Q: What does ML-r2SCAN+rVV10 shifted to the HSE06 gap give for Rb2HfBr5Cl in I4mm, #107?
A: The limiting efficiency of a 0.5-micrometre-thick solar cell based on the direct absorption spectrum is 0.1 %.

Q: What does ML-r2SCAN+rVV10 shifted to the HSE06 gap give for ordered Cs1.5Rb0.5NaAs in P3m1, #156?
A: The limiting efficiency of a 0.5-micrometre-thick solar cell based on the direct absorption spectrum is 18.5 %.

Q: What does ML-r2SCAN shifted to the HSE06 gap give for K3GdP2O8 in P1, #1?
A: The limiting efficiency of a 0.5-micrometre-thick solar cell based on the direct absorption spectrum is 0.0 %.

Task: estimate the ML-r2SCAN shifted to the HSE06 gap result for Sr5Al6Cr2ReO19 in P-1, #2.
Answer: limiting efficiency of a 0.5-micrometre-thick solar cell based on the direct absorption spectrum 9.6 %

Q: What does ML-r2SCAN+rVV10 shifted to the HSE06 gap give for K2NpSe3 in C2/m, #12?
A: The limiting efficiency of a 0.5-micrometre-thick solar cell based on the direct absorption spectrum is 15.2 %.

Q: What does ML-r2SCAN shifted to the HSE06 gap give for Na2Cd3F8 in R-3m, #166?
A: The limiting efficiency of a 0.5-micrometre-thick solar cell based on the direct absorption spectrum is 0.0 %.

Task: estimate the ML-r2SCAN+rVV10 shifted to the HSE06 gap result for RbNaGeSe2 in C2/m, #12.
Answer: limiting efficiency of a 0.5-micrometre-thick solar cell based on the direct absorption spectrum 17.8 %

Task: estimate the ML-r2SCAN shifted to the HSE06 gap result for Ca5In2Sb2P4 in Pbam.
Answer: limiting efficiency of a 0.5-micrometre-thick solar cell based on the direct absorption spectrum 17.1 %

Q: What does ML-r2SCAN+rVV10 shifted to the HSE06 gap give for In3SeBr7 in P3m1, #156?
A: The limiting efficiency of a 0.5-micrometre-thick solar cell based on the direct absorption spectrum is 2.0 %.

Task: estimate the ML-r2SCAN shifted to the HSE06 gap result for Sr2Re6S11 in R-3c, #167.
Answer: limiting efficiency of a 0.5-micrometre-thick solar cell based on the direct absorption spectrum 16.0 %

Task: estimate the ML-r2SCAN+rVV10 shifted to the HSE06 gap result for TbNbS4 in P3121, #152.
Answer: limiting efficiency of a 0.5-micrometre-thick solar cell based on the direct absorption spectrum 13.0 %

Q: What does ML-r2SCAN+rVV10 shifted to the HSE06 gap give for C30H22P2S6 in P-1, #2?
A: The limiting efficiency of a 0.5-micrometre-thick solar cell based on the direct absorption spectrum is 5.0 %.

Task: estimate the ML-r2SCAN+rVV10 shifted to the HSE06 gap result for H34C28IN5O8 in P-1, #2.
Answer: limiting efficiency of a 0.5-micrometre-thick solar cell based on the direct absorption spectrum 1.2 %

Q: What does ML-r2SCAN+rVV10 shifted to the HSE06 gap give for Rb2AuTaS4 in Fddd, #70?
A: The limiting efficiency of a 0.5-micrometre-thick solar cell based on the direct absorption spectrum is 3.1 %.

Q: What does ML-r2SCAN shifted to the HSE06 gap give for LaAlMnO6 in P-31c, #163?
A: The limiting efficiency of a 0.5-micrometre-thick solar cell based on the direct absorption spectrum is 19.8 %.

Task: estimate the ML-r2SCAN+rVV10 shifted to the HSE06 gap result for Tl2BeCl4 in P21/m, #11.
Answer: limiting efficiency of a 0.5-micrometre-thick solar cell based on the direct absorption spectrum 0.0 %